Estimated by a model fitted to DFT

quartz-type GeO2, I interstitial with charge +3 / surrogate r2SCAN / migration barrier 1.2 eV
CdTe [F-43m], migration of interstitial molybdenum, zinc-blende, charge +3 / estimated HSE06 / migration enthalpy 1.31 eV
SiC [P63mc], Bi atom at an interstitial site, q = 0, 4H / ML-predicted r2SCAN / migration barrier 1.53 eV
ZnTe, Si_Te-V_Te pair, q = -2, zinc-blende / estimated r2SCAN / diffusion barrier 2.05 eV
Cu2O, Mn atom at an interstitial site with charge +2, cuprite / estimated r2SCAN / energy barrier for diffusion (excluding formation) 0.44 eV
Si [Fd-3m], Nb_i(-1), diamond-cubic / ML-HSE06 / migration barrier 2.05 eV
α-Al2O3, vacancy-assisted C on Al sites (with V_Al) carrying total charge -2 / surrogate HSE06 / migration energy 2.56 eV
zinc-blende ZnS, interstitial Re atoms in charge state +2 / ML-HSE06 / energy barrier for diffusion (excluding formation) 1.24 eV
AlAs [F-43m], vacancy-mediated O diffusion, zinc-blende, on As's site, paired with a vacancy of As, charge +2 / surrogate r2SCAN / migration energy 2.51 eV
SnO2 [P42/mnm], -1 state of interstitially diffusing H, rutile / surrogate r2SCAN / long-range migration barrier 0.58 eV
HfSiO4 [I41/amd], vacancy-mediated Te diffusion, zircon-type, on O's site, paired with a vacancy of O, charge 0 / estimated HSE06 / activation energy for migration 4.49 eV
Sc2O3, F atom at an interstitial site [-1], bixbyite / surrogate r2SCAN / migration enthalpy 1.78 eV
wurtzite AlN, N-site Ga with an adjacent N vacancy with charge +1 / ML-r2SCAN / energy barrier for diffusion (excluding formation) 4.23 eV
ZrO2, B interstitial with charge -1, monoclinic / ML-r2SCAN / kinetic barrier to long-range diffusion 1.82 eV
In2O3, Co_i in charge state +1, bixbyite / ML-predicted r2SCAN / hopping barrier for long-range diffusion 0.91 eV
InP [F-43m], interstitially diffusing W carrying total charge +6, zinc-blende / surrogate r2SCAN / migration barrier 2.62 eV